## tetragonal SrRuRhP2 (No. 119)
ML-r2SCAN results
spectral reflectance R(λ) at 450 nm: 40.0 %

## orthorhombic Ca4AgGa3 (No. 25)
ML-r2SCAN results
spectral reflectance R(λ) at 450 nm: 53.1 %

## rhombohedral Ba2Pd6SnP (No. 166)
ML-r2SCAN results
spectral reflectance R(λ) at 450 nm: 47.5 %

## CaPdH2 (Cmcm)
ML-r2SCAN results
spectral reflectance R(λ) at 450 nm: 31.3 %

## La3AgAl3Si2 (P-62m)
ML-r2SCAN results
spectral reflectance R(λ) at 450 nm: 57.0 %

## orthorhombic ZnCo3Bi (No. 74)
ML-r2SCAN results
spectral reflectance R(λ) at 450 nm: 55.4 %

## trigonal Sn3Te2Se (No. 164)
ML-r2SCAN+rVV10 results
spectral reflectance R(λ) at 450 nm: 72.3 %

## cubic MgHfPdPt (No. 216)
ML-r2SCAN results
spectral reflectance R(λ) at 450 nm: 30.8 %

## Ag4GaSn2Sb (P2/m)
ML-r2SCAN results
spectral reflectance R(λ) at 450 nm: 73.1 %

## tetragonal CrNi2Pt (No. 123)
ML-r2SCAN results
spectral reflectance R(λ) at 450 nm: 66.0 %

## tetragonal Sm4Zr3Mg16 (No. 123)
ML-r2SCAN results
spectral reflectance R(λ) at 450 nm: 57.9 %

## trigonal Y3As2Sb (No. 164)
ML-r2SCAN+rVV10 results
spectral reflectance R(λ) at 450 nm: 35.9 %

## orthorhombic Au7In2Bi (No. 65)
ML-r2SCAN results
spectral reflectance R(λ) at 450 nm: 64.9 %

## Cs2Ni3CuSi2 (P3m1)
ML-r2SCAN results
spectral reflectance R(λ) at 450 nm: 41.2 %

## tetragonal MgHfNa2 (No. 123)
ML-r2SCAN results
spectral reflectance R(λ) at 450 nm: 63.7 %

## orthorhombic La3Au3Ga8 (No. 71)
ML-r2SCAN results
spectral reflectance R(λ) at 450 nm: 60.8 %

## orthorhombic Y3IrPt2ZnIn2 (No. 38)
ML-r2SCAN results
spectral reflectance R(λ) at 450 nm: 46.8 %

## Sr2CoAsP (P4/mmm)
ML-r2SCAN results
spectral reflectance R(λ) at 450 nm: 32.5 %

## orthorhombic La3Si2Ga9 (No. 71)
ML-r2SCAN results
spectral reflectance R(λ) at 450 nm: 61.8 %

## triclinic Ra18Zr4N2O3F9 (No. 2)
ML-r2SCAN results
spectral reflectance R(λ) at 450 nm: 30.4 %

## orthorhombic Ta5V3Zn2Ni5Pt5 (No. 38)
ML-r2SCAN results
spectral reflectance R(λ) at 450 nm: 55.7 %

## orthorhombic Nb6Mg5Rh (No. 71)
ML-r2SCAN results
spectral reflectance R(λ) at 450 nm: 57.0 %

## tetragonal BaSrIrO4 (No. 107)
ML-r2SCAN results
spectral reflectance R(λ) at 450 nm: 17.5 %

## orthorhombic V3Ag (No. 71)
ML-r2SCAN results
spectral reflectance R(λ) at 450 nm: 55.2 %